Estimates from a network trained on simulations for known or invented materials.

Task: estimate the ML-r2SCAN+rVV10 result for Cs9K15Sc7BiAs14 (I-42m, No. 121).
Answer: mean electron mass 1.0 m_e

Task: estimate the ML-r2SCAN+U result for RbBaPuO4 (I4mm, No. 107).
Answer: mean electron mass 10 m_e